A fitted model's guesses for possibly hypothetical materials (not first-principles results):

Q: What does ML-DFT-r2SCAN give for non-crystalline B0.48Si0.45P0.07O1.79 (remark: a learned potential made the glass)?
A: The static dielectric constant is 3.67.